Surrogate-model predictions

Ba(110) on Mo2C(110) (ζ-Fe2N structure)
functional: surrogate r2SCAN+rVV10
remark: this method has passed no lab check, and failed one on pairs that react
interface separation energy: 2.1 J/m²

P-6m2 WN(10-10) on Pm-3m TiTc(100)
functional: surrogate r2SCAN+rVV10
work of separation per unit area: 3.32 J/m²

Fd-3m LaRu2(100) on R-3m As(0001)
functional: surrogate r2SCAN+rVV10
work of separation per unit area: 1.88 J/m²

Ag(111) [Fm-3m]/TlAgTe(001) [Pnma] stack
functional: surrogate r2SCAN+rVV10
remark: this method failed a lab check: work of separation
work of separation per unit area: 1.14 J/m²

Rh2O3(100) [Pbcn]/CdSnP2(100) [I-42d] stack
functional: surrogate r2SCAN+rVV10
work of separation per unit area: 1.39 J/m²

Fm-3m Cu(111) on P4/nmm BiOF(001)
functional: surrogate r2SCAN+rVV10
remark: this method failed a lab check: work of separation
work of separation per unit area: 0.72 J/m²

Fm-3m TiC(100) on I4/mcm TiSb2(101)
functional: surrogate r2SCAN+rVV10
work of separation per unit area: 1.56 J/m²

Be(0001) [P6_3/mmc]/LaS(100) [Fm-3m] stack
functional: surrogate r2SCAN+rVV10
work of separation per unit area: 1.79 J/m²

TiIr3(100) [Pm-3m]/Cu3Au(111) [Pm-3m] stack
functional: surrogate r2SCAN+rVV10
work of separation per unit area: 3.99 J/m²

CdP2(010) [Pna2_1]/RhF3(01-12) [R-3c] stack
functional: surrogate r2SCAN+rVV10
work of separation per unit area: 1.3 J/m²

Nb(100) [Im-3m]/BaSnO3(100) [Pm-3m] stack
functional: surrogate r2SCAN+rVV10
remark: this method failed a lab check: work of separation
work of separation per unit area: 2.98 J/m²

P2/c ScNbO4(010) on P41212 SiO2(001)
functional: surrogate r2SCAN+rVV10
work of separation per unit area: 2.81 J/m²

InGaN2(100) [Pmc2_1] [wurtzite (11-20)]/InN(10-10) [P6_3mc] stack
functional: surrogate r2SCAN+rVV10
work of separation per unit area: 2 J/m²

Fm-3m Al(110) on R-3m RbTmS2(10-14)
functional: surrogate r2SCAN+rVV10
remark: this method failed a lab check: work of separation
work of separation per unit area: 0.79 J/m²

RhSi(111) [P2_13]/BaMoO3(111) [Pm-3m] stack
functional: surrogate r2SCAN+rVV10
work of separation per unit area: 3.15 J/m²

TiTe2(0001) [P-3m1]/NaInS2(10-11) [R-3m] stack
functional: surrogate r2SCAN+rVV10
remark: this method failed a lab check: work of separation
work of separation per unit area: 0.23 J/m²

Mo2C(101) [Pbcn]/Rb2Te(111) [Fm-3m] stack
functional: surrogate r2SCAN+rVV10
remark: this method failed a lab check: work of separation
work of separation per unit area: 0.75 J/m²

Pm-3m VTc(110) on P3121 GeO2(10-11)
functional: surrogate r2SCAN+rVV10
remark: this method failed a lab check: work of separation
work of separation per unit area: 2.86 J/m²

P63/mmc Co(10-10) on Pm-3m Sc3InN(111)
functional: surrogate r2SCAN+rVV10
work of separation per unit area: 3.8 J/m²

I4/mmm HfH2(112) on C2/c Ta2O5(100)
functional: surrogate r2SCAN+rVV10
remark: this method failed a lab check: work of separation
work of separation per unit area: 1.95 J/m²

Co(111) [Fm-3m]/Sb2Te(0001) [P-3m1] stack
functional: surrogate r2SCAN+rVV10
work of separation per unit area: 1.68 J/m²

TiRe(111) [Pm-3m]/GeTe(111) [Fm-3m] stack
functional: surrogate r2SCAN+rVV10
remark: this method failed a lab check: work of separation
work of separation per unit area: 3.28 J/m²

Y2C(0001) [R-3m]/PtSb(10-11) [P6_3/mmc] stack
functional: surrogate r2SCAN+rVV10
work of separation per unit area: 3.03 J/m²

Pm-3n Mo3Ga(100) on P6422 TaSi2(10-10)
functional: surrogate r2SCAN+rVV10
work of separation per unit area: 5.08 J/m²

C2/m In2Si2O7(010) on Fm-3m KBr(110)
functional: surrogate r2SCAN+rVV10
work of separation per unit area: 1.12 J/m²

ZnO(11-20) [P6_3mc]/SeO2(100) [P4_2/mbc] stack
functional: surrogate r2SCAN+rVV10
work of separation per unit area: 0.46 J/m²

Mo(111) [Im-3m]/CaZnF4(001) [I4_1/a] stack
functional: surrogate r2SCAN+rVV10
remark: this method failed a lab check: work of separation
work of separation per unit area: 1.23 J/m²

TiO2(101) [I4_1/amd]/NaLuS2(0001) [R-3m] stack
functional: surrogate r2SCAN+rVV10
work of separation per unit area: 0.48 J/m²

RuB2(001) [Pmmn]/SnO2(101) [P4_2/mnm] stack
functional: surrogate r2SCAN+rVV10
remark: this method failed a lab check: work of separation
work of separation per unit area: 2.26 J/m²

Cu3Al(021) [Pmmn]/KH(100) [Fm-3m] stack
functional: surrogate r2SCAN+rVV10
remark: this method failed a lab check: work of separation
work of separation per unit area: 1.08 J/m²

IrSi(010) [Pnma]/CaSnO3(01-12) [R-3] stack
functional: surrogate r2SCAN+rVV10
remark: this method failed a lab check: work of separation
work of separation per unit area: 2.69 J/m²

RbHoO2(10-14) [R-3m]/HfO2(110) [Pca2_1] stack
functional: surrogate r2SCAN+rVV10
work of separation per unit area: 1.7 J/m²